Approximate values from a learned model for materials that may not exist.

At the ML-r2SCAN+rVV10 level, trigonal Ca<sub>2</sub>MgSnTe<sub>4</sub> in P-31m, #162 (remark: without LO-TO splitting) shows a maximum zone-center phonon frequency (no LO-TO splitting) of 238 cm⁻¹.